These calculated values have been blurred a little, so none is exact

| Crystal | Space group | System | Theory | Remark | Fixed-charge binding energy for C_O(+4) + F_O(+1) → C_O–F_O(+5) [eV] |
|---|---|---|---|---|---|
| o-HfO2 | Pca21 | nearest-neighbour pair of a single C atom replacing O and the F-on-O substitution | approximate HSE06 | the host may rearrange around C_O–F_O(+5); C_O–F_O(+5) may not be converged; the host may rearrange around C_O(+4) | -0.92 |